| Formula | Space group | Case | Theory | Remark | Result |
|---|---|---|---|---|---|
| BaHf2Br10 (barium hafnium bromide) | No. 15 | (010) surface, from the bulk band edges | ML-r²SCAN | - | ionization energy 7.27 eV |
| Ag2ZnIn2S5 (silver zinc indium sulfide) | No. 8 | point defect Te_Zn | ML-r²SCAN with HSE06 band edges | further charges may be stable | transition level above valence band (0/-1) 1.09 eV |
| amorphous W56Zn30Zr14 oxide | - | - | ML-r²SCAN+rVV10 | a learned potential made the glass | formation energy -2.33 eV/atom |
| tetragonal TiAl (101) on top of cubic GeTe (111) | - | - | ML-r²SCAN+rVV10 | this method failed a lab check | work of separation 1.72 J/m² |
| cubic Li2Te (110)/monoclinic ZnWO4 (111) | - | - | ML-r²SCAN+rVV10 with HSE06 band edges | - | valence offset (film less substrate) 2.95 eV |
| Ta7Nb7CrB23 (tantalum niobium chromium boride) | No. 7 | - | ML-r²SCAN | - | shear modulus 224 GPa |
| MgScTi2NiSb3Pd | No. 122 | - | ML-r²SCAN | - | mean electron effective mass 1.26 m_e |
| InIrS3 (indium iridium sulfide) | No. 148 | - | ML-HSE | - | estimated band gap 1.58 eV |
| Cu2MgPdS4 (copper magnesium palladium sulfide) | No. 82 | - | ML-r²SCAN+rVV10 | - | shear modulus 16.6 GPa |
| ThTa3Pd3C9 (thorium tantalum palladium carbide) | No. 2 | - | ML-r²SCAN | - | bulk modulus 209 GPa |
| Ag (111) contact to 1L Sb2Te3 | - | - | ML-r²SCAN+rVV10 with HSE06 band edges | this method failed a lab check | electron barrier -0.32 eV |
| SrCd3B8O16 | No. 173 | pair of B_Cd and Cd_B antisite defects, charge: 0 | ML-r²SCAN | - | energy to exchange two nearby atoms 3.96 eV |
| intermetallic Ca3Mg13Ga3Ag4 | No. 14 | - | ML-r²SCAN | - | bulk modulus 46.6 GPa |
| intermetallic Fe3CoIr5Pd2 | No. 139 | (101) surface | ML-r²SCAN | - | work function 4.65 eV |
| SrCdPF | No. 129 | temperature: 300 | ML-r²SCAN | - | mean lattice thermal conductivity with one isotope of each element at 300 K by the Boltzmann equation in r2SCAN 3.7 W/(m K) |
| Cu4WO5 | P42nm | (110) surface | ML-GGA-PBEsol | - | ionization energy 4.92 eV |